Surrogate-model predictions

CaS(100) grown on HfSiO₄(110)
functional: ML-estimated r²SCAN+rVV10
work of separation: 0.5 J/m²

SrCaGe(100) grown on Sm₂O₂S(0001)
functional: ML-estimated r²SCAN+rVV10
work of separation: 0.7 J/m²

MnPt(110) grown on Mo₂C(101)
functional: ML-estimated r²SCAN+rVV10
work of separation: 3.7 J/m²

Zr₅Te₆(101̄0) grown on Zn(0001)
functional: ML-estimated r²SCAN+rVV10
work of separation: 0.7 J/m²

In(101) grown on Ca₂SiO₄(100)
functional: ML-estimated r²SCAN+rVV10
remark: this method failed a lab check: work of separation
work of separation: 0.7 J/m²

Ni₂Si(100) grown on Mo₅Si₃(110)
functional: ML-estimated r²SCAN+rVV10
work of separation: 4.5 J/m²

Zr₅Al₃C(101̄0) grown on ZnAl₂O₄(110)
functional: ML-estimated r²SCAN+rVV10
remark: this method failed a lab check: work of separation
work of separation: 2.2 J/m²

Ti₂O(0001) grown on MgAg(100)
functional: ML-estimated r²SCAN+rVV10
work of separation: 2.9 J/m²

Nb₂AlC(0001) grown on CrO₂(110)
functional: ML-estimated r²SCAN+rVV10
work of separation: 3.9 J/m²

CuGaSe₂(110) grown on KErS₂(0001)
functional: ML-estimated r²SCAN+rVV10
work of separation: 0.3 J/m²

Fd-3m Ti2C(110) on Pm-3m CsAu(110)
functional: ML-estimated r²SCAN+rVV10
remark: this method failed a lab check: work of separation
work of separation: 1.5 J/m²

Ta₂Si(112) grown on Al(111)
functional: ML-estimated r²SCAN+rVV10
work of separation: 3.3 J/m²

Os(0001) on top of Sr-ended SrVO₃(001)
functional: ML-estimated r²SCAN+rVV10
remark: this method has passed no lab check, and failed one on pairs that react
work of separation: 1.2 J/m²

Fd-3m Ge(100) on P3121 Te(10-10)
functional: ML-estimated r²SCAN+rVV10
work of separation: 0.8 J/m²

TaAs(101) grown on V(110)
functional: ML-estimated r²SCAN+rVV10
work of separation: 4.2 J/m²

SrPd₂(111) grown on hexagonal GaN(0001)A
functional: ML-estimated r²SCAN+rVV10
remark: this method failed a lab check: work of separation
work of separation: 2.6 J/m²